| compound | symmetry | method | mean electron effective mass [m_e] |
|---|---|---|---|
| As$_{6}$H$_{6}$In$_{2}$O$_{4}$F$_{2}$ | P$\bar{1}$, triclinic | ML-r²SCAN+rVV10 | 0.70 |
| Na2LiScBr6 | Pca21 | ML-r²SCAN+rVV10 | 12.1 |
| SrCu$_{4}$O$_{3}$ | P$\bar{4}$3n, cubic | ML-DFT (r2SCAN) | 1.21 |
| Na2Ga2Si3O10 | Fdd2 | ML-DFT (r2SCAN) | 0.48 |
| CsEuMo2O8 | Pc | ML-DFT (r2SCAN) | 38 |
| NiTiF6 | R-3 | ML-r²SCAN+U | 28 |
| Nd$_{3}$ScO$_{6}$ | R$\bar{3}$, rhombohedral | ML-HSE06 with spin-orbit coupling where it matters, over all directions | 0.61 |
| K$_{3}$Cu$_{2}$Br$_{9}$ | P2$_{1}$, monoclinic | ML-DFT (r2SCAN) | 1.29 |
| orthorhombic Al$_{6}$Ac$_{3}$Sr$_{2}$FrO$_{16}$ | Pmm2, no. 25 | ML-r²SCAN+rVV10 | 0.48 |
| Bi$_{4}$Nb$_{2}$O$_{11}$ | C2, monoclinic | ML-DFT (r2SCAN) | 2.11 |
| Sc4N2Se3 | Pnma | ML-DFT (r2SCAN) | 1.58 |
| Ba$_{4}$HfSe$_{2}$SO$_{7}$ | P$\bar{1}$, triclinic | ML-DFT (r2SCAN) | 0.85 |
| S$_{8}$H$_{8}$ClCuN$_{2}$ | P$\bar{1}$, triclinic | ML-r²SCAN+rVV10 | 7.4 |
| InNiF$_{6}$ | R$\bar{3}$, rhombohedral | ML-DFT (r2SCAN) | 10.9 |
| K$_{6}$Cr$_{3}$Sb$_{4}$As$_{2}$Se$_{21}$ | P1, triclinic | ML-r²SCAN+rVV10 | 2.8 |
| BaCo2GeO6 | P1 | ML-r²SCAN+U | 7.7 |
| Li$_{4}$CdSn$_{2}$TeO$_{11}$ | Cmmm, orthorhombic | ML-DFT (r2SCAN) | 0.45 |
| CuGaSnS$_{4}$ | Imma, orthorhombic | ML-HSE06 with spin-orbit coupling where it matters, over all directions | 0.36 |
| Hf8Te7Se32S | C2/m | ML-DFT (r2SCAN) | 0.51 |
| Na$_{2}$MnPS$_{4}$ | I$\bar{4}$, tetragonal | ML-DFT (r2SCAN) | 4.2 |
| Fr2RbCeTlInCl11 | R3m | ML-r²SCAN+rVV10 | 37 |
| RbLaSiO$_{4}$ | Pnma, orthorhombic | ML-DFT (r2SCAN) | 1.37 |
| GeCrO(PO$_{4}$) | C2/c, monoclinic | ML-r²SCAN+U | 2.38 |
| MnAlCu$_{2}$HgW$_{4}$Se$_{12}$ | P$\bar{1}$, triclinic | ML-DFT (r2SCAN) | 2.69 |
| Si$_{8}$H$_{23}$Se$_{8}$NO$_{8}$ | P1, triclinic | ML-r²SCAN+rVV10 | 1.26 |
| Ba$_{4}$Te$_{3}$O | P2/m, monoclinic | ML-r²SCAN+rVV10 | 0.48 |
| ZnGeTe2 | P3m1 | ML-r²SCAN+rVV10 | 0.29 |
| Mg$_{2}$Ga$_{2}$Se$_{2}$S$_{3}$ | Pmn2$_{1}$, orthorhombic | ML-DFT (r2SCAN) | 0.242 |
| C$_{30}$H$_{22}$O$_{6}$ | P$\bar{1}$, triclinic | ML-r²SCAN+rVV10 | 5.7 |
| FeTiMn$_{4}$O$_{12}$ | C2, monoclinic | ML-r²SCAN+U | 3.9 |
| C$_{19}$H$_{10}$ClNO$_{4}$ | Cc, monoclinic | ML-r²SCAN+rVV10 | 8.2 |
| K$_{2}$Mg$_{4}$O$_{7}$ | P4$_{3}$32, cubic | ML-DFT (r2SCAN) | 2.75 |